Machine-learning estimates, not calculations

surrogate r2SCAN+rVV10 run on TaC(100)/AuSn4(110) finished: work of separation = 1.05 J/m²
surrogate r2SCAN+rVV10 run on Au(100)/SrMg(100) finished: work of separation = 3.11 J/m²